# Values estimated by a neural network for possibly hypothetical materials (not simulated directly)

## amorphous Ta93La7 oxide
ML-r²SCAN results
remark: a learned potential made the glass
static dielectric constant: 19

## amorphous La₁₈.₂Al₇.₉Si₇.₉Mg₅.₅O₆₀.₅
ML-r²SCAN results
remark: a learned potential made the glass
static dielectric constant: 16

## amorphous ZnSbTeSe (atomic ratio Zn:Sb:Te:Se = 21:4:3:72)
ML-r²SCAN results
remark: a learned potential made the glass
static dielectric constant: 13

## amorphous Hf48Y29Mg23 oxide
ML-r²SCAN results
remark: a learned potential made the glass
static dielectric constant: 18